Surrogate-model predictions

ML-predicted hybrid DFT (HSE06) gives a pair made of a Mo-on-Hf substitution and a W-on-Hf substitution in polar orthorhombic HfO₂ in No. 29 (remark: shallow levels aren't counted) a transition level ε(2+/3+) measured from the VBM of 2.73 eV.
ML-estimated hybrid DFT (HSE06) gives Sc on Ga's site next to Si on N's site in wurtzite GaN in P63mc (remark: shallow levels aren't counted) a transition level ε(-/0) measured from the VBM of 1.7 eV.
ML-estimated hybrid DFT (HSE06) gives S on N's site next to interstitial Cu in h-BN in P63/mmc (remark: shallow levels aren't counted) a transition level ε(+/2+) measured from the VBM of 2.65 eV.
ML-estimated hybrid DFT (HSE06) predicts that Nb on Si's site next to interstitial K in α-quartz SiO2 in P3221 (remark: shallow levels aren't counted) has a transition level ε(-/0) measured from the VBM of 7.33 eV.